ML-r2SCAN+rVV10 predicts that amorphous Al55As30Li15 oxide (remark: a learned potential made the glass) has an elastic modulus of 104 GPa.
ML-DFT (r2SCAN) predicts that the interchange of one Si atom and one Sn atom in SnRaSi3O9 (space group P-6c2) (charge: 0) has a ΔE for site exchange of a nearby atom pair of 2.4 eV.
ML-hybrid DFT (HSE06) predicts that Ca2SnGeSi2O10 (space group P-1) has a predicted energy gap of 5.5 eV.
an ML model of a learned potential predicts that amorphous Si73La20Ti7 oxynitride with 31% N has a mass density ρm of 3.6 g/cc.